| formula | theory | remark | threshold shift [V] |
|---|---|---|---|
| a-SiO2/a-HfO2 (oxide layer: 75% Al + 25% Mg) | ML-r2SCAN | a learned potential made the glass; this method failed a lab check; the HfO2 is largely crystalline | 0.013 |